Sc4RuRh2Sn (R-3m)
functional: ML-r²SCAN
v_t: 2.6 km s⁻¹